According to ML-r²SCAN+rVV10, Gd1 Ir1 Mg2 (space group Cmcm, No. 63) has a highest plasma frequency of 3.83 eV.
At the ML-r²SCAN level, Ga4 Rh1 Zr1 (space group Cmcm, No. 63) shows a highest plasma frequency of 4.72 eV.
At the ML-r²SCAN level, Ba2 Ge3 Pt1 (space group Fmmm, No. 69) shows a highest plasma frequency of 3.11 eV.
According to ML-r²SCAN+rVV10, F2 Ir7 Li9 (space group C222, No. 21) has a highest plasma frequency of 5.73 eV.
According to ML-r²SCAN+rVV10, Ca1 O1 Pb1 Sr2 (space group P4/mmm, No. 123) has a highest plasma frequency of 0.72 eV.
At the ML-r²SCAN level, Al1 Mo1 Sm1 (space group Pnma, No. 62) shows a highest plasma frequency of 2.81 eV.
According to ML-r²SCAN, Ge1 Pt9 Rh2 (space group P4/mmm, No. 123) has a highest plasma frequency of 4.29 eV.
At the ML-r²SCAN level, Ag2 Pd3 Pt4 (space group P3m1, No. 156) shows a highest plasma frequency of 6.94 eV.
According to ML-r²SCAN, Pd5HgSb (space group P4/mmm) has a highest plasma frequency of 5.50 eV.
According to ML-r²SCAN, Ag5 Ge1 (space group C2/m, No. 12) has a highest plasma frequency of 6.89 eV.
At the ML-r²SCAN level, Co4 Fe3 Ni4 Sc4 (space group Pbam, No. 55) shows a highest plasma frequency of 3.01 eV.
At the ML-r²SCAN level, Ag7 Ca3 Ga1 Sc1 Sr5 (space group C2, No. 5) shows a highest plasma frequency of 2.76 eV.
At the ML-r²SCAN+rVV10 level, Bi2 Ca4 Rh1 (space group R-3m, No. 166) shows a highest plasma frequency of 2.44 eV.
According to ML-r²SCAN+rVV10, Ca6 Pd1 Te2 (space group P-62m, No. 189) has a highest plasma frequency of 2.22 eV.
At the ML-r²SCAN level, Gd6Zn23 (space group Cm) shows a highest plasma frequency of 3.31 eV.
According to ML-r²SCAN, Ba4 Ga5 Se1 Sr1 (space group P-6m2, No. 187) has a highest plasma frequency of 2.01 eV.
At the ML-r²SCAN level, Eu2CuO2Se (space group P4/mmm) shows a highest plasma frequency of 1.07 eV.
According to ML-r²SCAN, Ni3 Ti2 (space group I4/mmm, No. 139) has a highest plasma frequency of 4.23 eV.
At the ML-r²SCAN level, MnNi4Zn3 (space group R-3m) shows a highest plasma frequency of 5.84 eV.
According to ML-r²SCAN+rVV10, Ag3 As16 Eu9 Rb6 (space group I-42m, No. 121) has a highest plasma frequency of 1.27 eV.
According to ML-r²SCAN, Al1 Ga3 Y4 (space group Imm2, No. 44) has a highest plasma frequency of 3.45 eV.
According to ML-r²SCAN, Ga2 Ni1 Zr6 (space group P-62m, No. 189) has a highest plasma frequency of 5.47 eV.
At the ML-r²SCAN level, Ca1 Pt6 Sb4 (space group P-6m2, No. 187) shows a highest plasma frequency of 3.95 eV.
According to ML-r²SCAN, Zr5Nb2Mg (space group Pbam) has a highest plasma frequency of 3.15 eV.